| Compound | Symmetry | System | Functional | Remark | Result |
|---|---|---|---|---|---|
| CuInSiS4 | I-4 | Pr atom occupying a Cu lattice site, at the chemical potential limit most favorable to the defect | ML-r2SCAN with HSE06 band edges | further charges may be stable | defect formation enthalpy with the Fermi energy at midgap 2.80 eV |
| barium magnesium bismuth antimonide (Ba2MgBiSb) | Cmc21, No. 36 | Pb_Bi | ML-hybrid DFT (HSE06) | further charges may be stable | (0/-) defect level above the top of the valence band 0.34 eV |
| CaMoO4(001) (I41/a) with an Au(110) (Fm-3m) overlayer, coincidence cell 2 | - | - | ML-r2SCAN+rVV10 | this method failed a lab check | work of separation (WoS) 0.52 J/m^2 |
| calcium copper telluride (Ca5Cu3Te2) | Cmcm, No. 63 | - | ML-DFT (r2SCAN) | - | estimated bandgap energy 0.00 eV |
| Ga2ZnSiP4 | I-42m, No. 121 | - | ML-r2SCAN and r2SCAN+rVV10 | - | static dielectric constant κ 11.3 |
| a-Ta72As22In6 | - | - | ML-r2SCAN+rVV10 | a learned potential made the glass | mass per unit volume 13.99 g/cc |
| SrIrGa3 intermetallic | I4mm, No. 107 | - | ML-DFT (r2SCAN) | - | compression modulus 81 GPa |
| Sb2TeSe2(0001) (R3m) with a Nd(0001) (P63/mmc) overlayer | - | - | ML-r2SCAN+rVV10 | this method failed a lab check | work of separation (WoS) 2.12 J/m^2 |
| Y6NiSr2 intermetallic | P-62m, No. 189 | - | ML-DFT (r2SCAN) | - | plasma energy ħω_p 1.57 eV |
| Pt3GaZn2 intermetallic | P4/mmm, No. 123 | - | ML-DFT (r2SCAN) | - | plasma energy ħω_p 7.15 eV |
| yttrium magnesium gold oxide (YMgAuO3) | P3, No. 143 | - | ML-DFT (r2SCAN) | - | elastic shear modulus 37.4 GPa |
| Ag(111) on ZnWO4(010) (wolframite structure) | - | - | ML-r2SCAN+rVV10 with HSE06 band edges | - | n-type Schottky barrier height 0.68 eV |
| amorphous Si75H16B9 at 2.855 g/cm³ | - | - | ML-r2SCAN+rVV10 | a learned potential made the glass | modulus of elasticity 160 GPa |
| WLaBN | P4/nmm, No. 129 | - | ML-DFT (r2SCAN) | - | estimated bandgap energy 0.00 eV |
| (001) Hf4GeSb7 surface | Pm, No. 6 | - | ML-BEEF-vdW, on RPBE's structures | - | H adsorption energy (BEEF-vdW) 0.01 eV |
| monolayer WSSe (Se side down) on a Sn(101) electrode | - | - | ML-r2SCAN+rVV10 with HSE06 band edges | this method failed a lab check | n-type Schottky barrier height 1.10 eV |